Formula & Space group & Theory & Remark & Predicted change in band gap per unit volumetric strain [eV] \\
\hline
trigonal CaZrWO$_6$ & P-31c, no. 163 & ML-DFT-r2SCAN & - & -0.8 \\
monoclinic Bi$_2$HgCaO$_6$ & Pc, no. 7 & ML-r²SCAN+U & - & 0.0 \\
Ni3ZnO4 & Cmmm & ML-DFT-r2SCAN & - & -5.3 \\
triclinic V(SO$_4$)F & P-1, no. 2 & ML-r²SCAN+U & - & 0.1 \\
trigonal BaAg$_2$Te$_2$ & P-3m1, no. 164 & ML-r²SCAN+rVV10 & - & -1.9 \\
orthorhombic Sn$_3$SrS$_4$ & Cmmm, no. 65 & ML-r²SCAN+rVV10 & - & 3.9 \\
monoclinic Ba$_2$Pd(OH)$_6$ & P2$_1$/c, no. 14 & ML-r²SCAN+U & - & -0.2 \\
SrLaSe2F & P4/nmm & ML-DFT-r2SCAN & - & 2.8 \\
trigonal Sr$_3$TiGe$_2$O$_9$ & P-3m1, no. 164 & ML-DFT-r2SCAN & - & -6.7 \\
monoclinic SrCaSmBiO$_6$ & Pc, no. 7 & ML-r²SCAN+rVV10 & 4f levels left out & -5.6 \\
triclinic Sr$_3$Bi$_2$TeO$_9$ & P-1, no. 2 & ML-DFT-r2SCAN & - & -0.7 \\
Si8H16Au2O8Ni & P63/mmc & ML-r²SCAN+rVV10 & - & 3.3 \\
cubic potassium bromide & Fm-3m, no. 225 & ML-r²SCAN+rVV10 & - & -3.3 \\
Zn4TeSe2S & I-42m & ML-DFT-r2SCAN & - & -4.2 \\
In2CrCl8 & Pca21 & ML-r²SCAN+U+rVV10 & - & 1.4 \\
Cs2Ce(PO4)2 & P21/c & ML-DFT-r2SCAN & - & -2.4 \\
tetragonal Rb$_3$PtH$_5$ & P4/mbm, no. 127 & ML-DFT-r2SCAN & - & 1.5 \\
orthorhombic LiMgF$_3$ & Pnma, no. 62 & ML-DFT-r2SCAN & - & -7.7 \\
hexagonal Mg$_3$SiPN$_5$ & P6$_3$mc, no. 186 & ML-r²SCAN+rVV10 & - & -5.5 \\
monoclinic yttrium niobate & C2/c, no. 15 & ML-DFT-r2SCAN & - & 0.6 \\
Gd2CrO5 & C2/c & ML-r²SCAN+U & - & 0.1 \\
orthorhombic Y$_5$Cr$_2$O$_{12}$ & Pmn2$_1$, no. 31 & ML-r²SCAN+U & - & 0.4 \\
RaCu2BH7 & Pc & ML-DFT-r2SCAN & - & 0.3 \\
tetragonal NaCr$_2$F$_6$ & P4$_2$nm, no. 102 & ML-r²SCAN+U & - & 0.7 \\